Estimated by a model fitted to DFT

ML-predicted HSE06 run on monoclinic ZrO2 [P21/c], Cl on O's site next to W on Zr's site (remark: shallow levels aren't counted) finished: thermodynamic -1/-2 level above the valence band = 5 eV
ML-predicted HSE06 run on θ-Al2O3, Cd_Al-V_O pair finished: binding energy in the neutral charge state = 3.73 eV
surrogate HSE06 run on zinc-blende InP [F-43m], O substituting for P immediately neighbouring W on the In sublattice finished: binding energy (positive if they attract) (O_P(0) + W_In(0) → O_P–W_In(0)) = 1.05 eV
ML-estimated HSE06 run on β-SiC, Hf substituting for C directly beside one Ti atom in place of a host C atom finished: fixed-charge binding energy (q = +3) = 0.37 eV
ML-estimated HSE06 run on alpha-quartz GeO2 [P3121], interstitial Cu atom immediately neighbouring the O_i defect (remark: shallow levels aren't counted) finished: charge transition level (+1/0) below the conduction band minimum = 2.79 eV
surrogate r2SCAN run on SnO [P4/nmm], interstitial Ge atoms in charge state -2, tetragonal finished: diffusion barrier = 0.97 eV
ML-HSE06 run on m-HfO2, Mg on Hf's site next to Na on Hf's site (remark: shallow levels aren't counted) finished: ε(0/-1) measured down from the conduction band edge = 4.83 eV
estimated HSE06 run on zinc-blende CdTe [F-43m], complex of one O atom in place of a host Te atom and one I atom in place of a host Te atom at nearest-neighbour separation finished: stabilization energy of the pair in I_Te(+1) + O_Te(0) → I_Te–O_Te(+1) = 0.15 eV
surrogate HSE06 run on α-quartz SiO2, Se on O's site next to a vacancy of O finished: charge-neutral pair binding energy = 0.64 eV
ML-estimated HSE06 run on HfZrO4 [Pc], Mg occupying one Hf site as a nearest neighbour of Ge on the Zr sublattice, an ordered alloy finished: binding energy associated with Ge_Zr(0) + Mg_Hf(-2) → Ge_Zr–Mg_Hf(-2) = 0.27 eV
ML-HSE06 run on LaAlO3 [R-3c], diffusing W interstitials with charge +1, rhombohedral finished: rate-limiting migration barrier = 1.64 eV
surrogate HSE06 run on zinc-blende ZnSe, Si on Zn's site next to interstitial K finished: binding energy in the neutral charge state = 0.32 eV
ML-HSE06 run on bulk hexagonal BN, 1NN complex of one As atom in place of a host B atom with the C_N substitutional defect (remark: shallow levels aren't counted) finished: transition level above valence band (0/-1) = 4.14 eV
ML-estimated r2SCAN run on YF3 [Pnma], interstitial Br atoms in the -1 charge state, orthorhombic finished: migration barrier = 0.79 eV
ML-predicted HSE06 run on wurtzite ZnO, Y on the Zn sublattice in the first coordination shell of Zn at an interstitial site (remark: shallow levels aren't counted) finished: transition level above valence band (+2/+1) = 2.21 eV
estimated HSE06 run on MgO [Fm-3m], complex of the Y_Mg substitutional defect and Ca substituting for Mg at nearest-neighbour separation (remark: shallow levels aren't counted) finished: transition level above valence band (0/-1) = 6.43 eV
surrogate r2SCAN run on zircon, ZrSiO4, Ta interstitial, q = +1 finished: migration barrier = 0.6 eV
surrogate HSE06 run on crystalline InGaZnO4, with Ga and Zn ordered in rows, complex of Be on the In sublattice and Be occupying one Ga site at nearest-neighbour separation finished: pair binding energy (Be_Ga(+1) + Be_In(+1) → Be_Ga–Be_In(+2)) = 0.47 eV
ML-predicted HSE06 run on diamond-cubic Ge, Bi on Ge's site next to interstitial O finished: binding energy of the complex formed via Bi_Ge(+1) + O_i(0) → Bi_Ge–O_i(+1) = 0.01 eV
ML-predicted HSE06 run on β-Si3N4 [P63/m], C substituting for Si adjacent to substitutional Zr on the Si site finished: energy lowering upon pairing, C_Si(-2) + Zr_Si(-1) → C_Si–Zr_Si(-3) = 1.38 eV
ML-estimated r2SCAN run on GaAs, Ta interstitial in charge state +4, zinc-blende finished: activation energy for migration = 1.99 eV
ML-r2SCAN run on InGaAs2 [P-4m2], 0 state of Co atom at an interstitial site, ordered zinc-blende finished: migration enthalpy = 0.29 eV
surrogate HSE06 run on zircon-type HfSiO4, La on the Hf sublattice paired with Ba substituting for Si at nearest-neighbour distance (remark: shallow levels aren't counted) finished: transition level above valence band (-2/-3) = 3.04 eV
ML-predicted r2SCAN run on Cu2O, B atom at an interstitial site [-1], cuprite finished: migration barrier = 1.23 eV